Neither calculated nor measured, every value below is a machine-learned model's estimate of what the named method would find. Some random noise has been added.

Method: ML-HSE06; property: defect-pair binding energy (all species neutral, positive for attraction); structure: the first-neighbour pair formed by a single vanadium atom replacing Si and substitutional Na on the Si site in silicon; value: 3.24 eV.
In the case of an overlayer of Ir(111) on Nb2O5(110) (B-type pentoxide structure) with 5.4e14 atoms/cm² of S at the buried interface (remark: not checked against measurements), the relaxed separation energy per unit area from ML-r2SCAN is about 0.06 J/m².
At the ML-HSE06 level, the neutral binding energy (referenced to the two isolated neutral defects, positive if pairing is favoured) for Hf substituting for Ga and one Pd atom in an interstitial position in adjacent positions in the wurtzite GaN lattice is 0.9 eV.
Here the defect binding energy (pair and separate parts all uncharged, positive means bound) for an interstitial Cu atom and H on the C sublattice in adjacent positions in the 4H-SiC lattice is given by ML-HSE06 as about 4.34 eV.
The short answer is that the ML-HSE06 binding energy (neutral pair relative to its separate neutral parts, positive if bound) for Au at an interstitial site immediately neighbouring the Se-on-Ge substitution in Ge is about 1.1 eV.
In the case of the Sn(100)/VN(001) (rock salt structure) boundary decorated with 8.0e14 O atoms per square centimetre (remark: not checked against measurements), the work of separation (relaxed separated slabs minus the joined interface, per unit area, with the impurity on its preferred side) from ML-r2SCAN is 1.0 J/m².
